Machine-learning estimates for real and hypothetical materials (not calculations)

Compound; Space group; Case; Functional; Remark; Result
amorphous Si–Nb–La–O (18.8 at.% Si, 11.1 at.% Nb, 1.9 at.% La and 68.2 at.% O); -; -; ML-r2SCAN+rVV10; a learned potential made the glass; density 3.20 g/cm³
Sc3FeSi3; C2/m; Fe and Si on each other's sites, charge: 0; ML-r2SCAN meta-GGA; -; energy to exchange two nearby atoms 1.86 eV
ML WSe2 on a 1T-TaS2 electrode; -; -; ML-r2SCAN+rVV10; -; unrelaxed work of separation 0.33 J/m²
CrMg2O4; #227; -; ML-r2SCAN meta-GGA; -; mean electron mass 6.1 electron masses
YZn(110)/Sb2S3(100) interface; -; -; ML-r2SCAN+rVV10; this method failed a lab check; work of separation 2.36 J/m²
TaGe2 in contact with In2AsP(110); -; -; ML-r2SCAN meta-GGA; -; interface energy 1.14 J/m²
ZrW glass (atomic ratio Zr:W = 77:23); -; -; ML-r2SCAN meta-GGA; a learned potential made the glass; density 8.71 g/cm³
HfAlBO5; #15; -; ML-r2SCAN meta-GGA; -; mean electron mass 1.46 electron masses
kieserite (MgSO4·H2O); -; magnesium-site aluminum; ML-DD-RSH-CAM; further charges may be stable; transition level above valence band (+1/0) 8.13 eV
SrCu2O2; Pnma; at 300 K; ML-r2SCAN meta-GGA; -; isotopically pure lattice thermal conductivity 2.48 W/(m K)
Sr4Sb2O (103); #139; from the bulk band edges; ML-HSE06 hybrid DFT; -; ionization potential 2.21 eV
Ni9Cu3Al7Hf2 (122); #47; -; ML-r2SCAN meta-GGA; -; work function 4.55 eV
ML antimonene on a ZrN(100) electrode; -; -; ML-r2SCAN+rVV10; -; unrelaxed work of separation 1.41 J/m²
ordered Mg2Zr0.25Ti0.75S4; #121; -; ML-HSE06 hybrid DFT; -; predicted band gap 2.11 eV
amorphous Nb–Hf–O (23 at.% Nb, 6.5 at.% Hf and 70.5 at.% O); -; -; ML-r2SCAN meta-GGA; a learned potential made the glass; static dielectric constant 21.4
In3FeLu2 (02-21); #166; -; ML-r2SCAN meta-GGA; -; work function 3.89 eV